{"formula": "non-crystalline Si26.8Y9.4O56.2N7.7", "xc": "an ML model of a learned potential", "mass density [g cm⁻³]": 3.1}